Properties predicted by machine learning for materials that may not exist:

ML-DFT (r2SCAN) gives Ce₃Zr₅Lu₂C₅Br in P3m1 a formation energy of -0.69 eV per atom. ML-r2SCAN with HSE06 band edges gives a Si atom occupying a Ga lattice site in GaN in P6₃mc (remark: further charges may be stable) a transition level above valence band (+1/0) of 3.18 eV. ML-DFT (r2SCAN) gives Y4CuSi8Ir6Au in P-4m2 a plasma frequency of 4.15 eV. ML-HSE06+D3 gives KAg₂NbSe₄ in I4̄2m a formation energy of -0.69 eV per atom.